| Compound | Symmetry | Functional | Result |
|---|---|---|---|
| monoclinic Fe(AsO4)F | C2/c | ML-r2SCAN+U and HSE06 | ion-clamped dielectric constant 4.19 |
| Mn2O3 | Pnma | ML-r2SCAN meta-GGA | ion-clamped dielectric constant (r²SCAN) 8.3 |
| BaRaO2 | R-3m | ML-HSE06 hybrid DFT | ion-clamped dielectric constant 3.75 |
| monoclinic Ra5Zn2Cd3Te10 | Pm | ML-HSE06 hybrid DFT | ion-clamped dielectric constant 6.51 |
| Mo(PS4)F | C2/m | ML-HSE06 hybrid DFT | ion-clamped dielectric constant 5.28 |
| Na6Cu6Si2Te3O22 | P21/m | ML-HSE06 hybrid DFT | ion-clamped dielectric constant 3.31 |
| monoclinic MoP5O15 | P2_1/m | ML-r2SCAN+U and HSE06 | ion-clamped dielectric constant 2.75 |
| rhombohedral MgNiO2 | R-3m | ML-HSE06 hybrid DFT | ion-clamped dielectric constant 3.80 |
| orthorhombic DySI | Pmmn | ML-HSE06 hybrid DFT | ion-clamped dielectric constant 4.43 |
| rhombohedral Ca2Ga2CuN3 | R-3m | ML-HSE06 hybrid DFT | ion-clamped dielectric constant 6.75 |
| monoclinic Ag2CdGeTe2Se2 | C2 | ML-r2SCAN meta-GGA | ion-clamped dielectric constant 10.5 |
| Lu4Cu2O7 | P21/m | ML-r2SCAN meta-GGA | ion-clamped dielectric constant 4.53 |
| monoclinic Na3HfTaGe3O12 | Cc | ML-HSE06 hybrid DFT | ion-clamped dielectric constant 3.12 |
| triclinic C13H13AgN2O2S | P-1 | ML-r2SCAN and r2SCAN+rVV10 | ion-clamped dielectric constant 3.17 |
| orthorhombic LaBiFe2O6 | Pmc2_1 | ML-HSE06, on the structure from r2SCAN | high-frequency dielectric constant (HSE06) 5.98 |
| hexagonal Ca3Ir(CN)3 | P6_3/m | ML-HSE06 hybrid DFT | ion-clamped dielectric constant 5.29 |